Machine-learning estimates, not calculations

According to surrogate r2SCAN+rVV10, AlGaN<sub>2</sub>(100) [Pmc2<sub>1</sub>] [wurtzite (11-20)]/Zr<sub>2</sub>N<sub>2</sub>S(0001) [P6<sub>3</sub>/mmc] has a work of separation of 1.97 J/m². At the surrogate r2SCAN+rVV10 level, Pm-3m RuAl(100) on Fd-3m YPt2(110) shows a work of separation of 3.82 J/m². At the surrogate r2SCAN+rVV10 level, Pnma HfSi(210) on Fm-3m ThN(100) shows a work of separation of 2.09 J/m². At the surrogate r2SCAN+rVV10 level, MoP(10-10) [P-6m2]/RbCaF<sub>3</sub>(100) [Pm-3m] (remark: this method failed a lab check: work of separation) shows a work of separation of 0.38 J/m². According to surrogate r2SCAN+rVV10, NiSi<sub>2</sub>(110) [Fm-3m]/LaCuO<sub>2</sub>(11-20) [R-3m] (remark: this method failed a lab check: work of separation) has a work of separation of 0.93 J/m². According to surrogate r2SCAN+rVV10, ScSb(100) [Fm-3m]/In(101) [I4/mmm] has a work of separation of 0.84 J/m². At the surrogate r2SCAN+rVV10 level, YbHg(110) [Pm-3m]/CaTiO<sub>3</sub>(100) [Pnma] (remark: this method failed a lab check: work of separation) shows a work of separation of 1.94 J/m². At the surrogate r2SCAN+rVV10 level, Ga<sub>2</sub>O<sub>3</sub>(100) [C2/m]/Te(10-10) [P3<sub>1</sub>21] shows a work of separation of 0.34 J/m². At the surrogate r2SCAN+rVV10 level, Ir(110) [Fm-3m]/Ni<sub>3</sub>Si(110) [Pm-3m] shows a work of separation of 5.62 J/m². At the surrogate r2SCAN+rVV10 level, P-3m1 Ta2C(0001) on Pm-3m SrTiO3(100) (remark: this method failed a lab check: work of separation) shows a work of separation of 3.07 J/m². According to surrogate r2SCAN+rVV10, Ce(001) deposited on rutile-type TiO<sub>2</sub>(100) (remark: this method failed a lab check: a work of adhesion's change between two substrates) has a work of separation of 2.08 J/m². At the surrogate r2SCAN+rVV10 level, Pm-3m MgPd(100) on R-3m Bi4Te3(01-15) (remark: this method failed a lab check: work of separation) shows a work of separation of 1.93 J/m². According to surrogate r2SCAN+rVV10, Au(100) [Fm-3m]/AlInAs<sub>2</sub>(100) [P-4m2] [zincblende (110)] (remark: this method failed a lab check: work of separation) has a work of separation of 1.58 J/m². At the surrogate r2SCAN+rVV10 level, BaZnOS(001) [Cmcm]/Bi<sub>2</sub>Te<sub>3</sub>(0001) [R-3m] shows a work of separation of 0.29 J/m². According to surrogate r2SCAN+rVV10, Ru(0001) [P6<sub>3</sub>/mmc]/Ti<sub>5</sub>Al<sub>2</sub>C<sub>3</sub>(0001) [R-3m] has a work of separation of 5.5 J/m². According to surrogate r2SCAN+rVV10, I4/mcm Cr5B3(001) on Pm-3m HoHg(100) has a work of separation of 4.29 J/m². According to surrogate r2SCAN+rVV10, P-3m1 Ni2In3(0001) on P-1 Bi4O7(010) (remark: this method failed a lab check: work of separation) has a work of separation of 0.9 J/m². According to surrogate r2SCAN+rVV10, PtCoO<sub>2</sub>(0001) [R-3m]/TbN(100) [Fm-3m] (remark: this method failed a lab check: work of separation) has a work of separation of 3.95 J/m². According to surrogate r2SCAN+rVV10, CoAl(110) [Pm-3m]/WN(0001) [P-6m2] has a work of separation of 5.47 J/m². According to surrogate r2SCAN+rVV10, I4/mmm SrGa4(112) on Pa-3 RuSe2(100) (remark: this method failed a lab check: work of separation) has a work of separation of 1.41 J/m². According to surrogate r2SCAN+rVV10, K(110) on TiAl-ended Ti3AlN(111) (antiperovskite structure) (remark: this method has passed no lab check, and failed one on pairs that react) has a work of separation of 1.02 J/m². At the surrogate r2SCAN+rVV10 level, ScAl<sub>3</sub>(111) [Pm-3m]/Tc(0001) [P6<sub>3</sub>/mmc] shows a work of separation of 3.98 J/m². At the surrogate r2SCAN+rVV10 level, RbSmS<sub>2</sub>(0001) [R-3m]/KZnF<sub>3</sub>(110) [Pm-3m] shows a work of separation of 0.25 J/m². According to surrogate r2SCAN+rVV10, Fm-3m Rh2P(100) on Pnma MgB4(001) (remark: this method failed a lab check: work of separation) has a work of separation of 4.67 J/m².